Estimates from a network trained on simulations for known or invented materials.

We ran ML-r2SCAN on a neutral N vacancy in HfTaN2 [P4/mmm] (N-rich) and found that its E_f is 1.3 eV.

When rhombohedral Bi2NiO6Pt [No. 146] is calculated with ML-r²SCAN+U and HSE06, the ε(0) is 27.

When the (001) surface of orthorhombic Ba2GaGe3 [No. 69] is calculated with ML-r2SCAN, the workfunction is 2.2 eV.

We ran ML-r²SCANh on triclinic Br15Li5O5Ti3Zr2 [No. 2] and found that its ε(0) is 13.